Neural-network predictions for possibly hypothetical materials (not simulated directly)

Q: What does ML-DFT-r2SCAN give for non-crystalline Co79Ta8B13 (at.%) (remark: a learned potential made the glass)?
A: The ΔE_form is 0.04 eV atom⁻¹.

Task: estimate the ML-r²SCAN+rVV10 result for (SiO2)0.675(K2O)0.179(B2O3)0.146 glass (remark: a learned potential made the glass).
Answer: ΔE_form -2.75 eV atom⁻¹